Slide 4: KSbAs2Se6 at a glance
ML-estimated room-temperature thermal conductivity: 0.79 W/(m K)

Slide 4: Ag2H14C4Te4O9 at a glance
ML-estimated atomic volume: 12.2 Å³

Slide 4: KIn2 intermetallic (space group P63/mmc, no. 194) at a glance
ML-estimated lattice constant c: 8.99 Angstrom

Slide 4: LaMn4Rh12 intermetallic at a glance
ML-estimated volume modulus: 184 GPa